Predictions of a model fitted to DFT for known or invented materials (not simulated directly).

Calculations on HfO2 with a crystalline Nb3MoN4 metal gate, interfacial oxygen 4.5 nm⁻² with ML-r2SCAN (remark: a learned potential made the glass) yield a unrelaxed work of separation of 4.3 J/m². Calculations on ZnO (0001) contacted by PtSb with ML-r2SCAN with HSE06 band edges (remark: this method failed a lab check) yield an electron barrier of -0.3 eV. With ML-RPBE, we obtain for the Y2Sc3S4 (0001) surface (space group P-3m1, no. 164) an adsorption energy of CH3 by RPBE of -0.2 eV. With ML-r2SCAN, we obtain for the (210) surface of TaPtAl (space group F-43m) an adsorption energy of H by r2SCAN of -1.0 eV. Calculations on Na3ScTl2F10 (space group P2/c, no. 13) with ML-r2SCAN+U (remark: without LO-TO splitting) yield a top optical phonon of 525 cm⁻¹. Calculations on ZrO2 with a ReSi metal gate, interfacial oxygen 2 nm⁻² with ML-r2SCAN (remark: a learned potential made the glass; this method failed a lab check) yield an effective work function of 4.2 eV. With ML-r2SCAN+rVV10 with HSE06 band edges, we obtain for an Au (001) coating on La2SiO5 (−101) an electron barrier of 3.5 eV. With ML-r2SCAN, we obtain for the V7N9 (201) surface (space group C2/m, no. 12) a surface energy of 1.1 J/m².